Surrogate-model predictions

1. monoclinic HfO2, V_Hf vacancy beside yttrium on the hafnium site: surrogate HSE06 (remark: shallow levels aren't counted) transition level above valence band (0/-1) 1.11 eV